At the ML-r2SCAN meta-GGA level, Fr as a dilute alloying solute in Nb (Im-3m) shows a heat of solution from its element of 4.18 eV.

According to ML-r2SCAN meta-GGA, Zn as a dilute alloying solute in Sn (I4_1/amd) has a heat of solution from its element of 0.35 eV.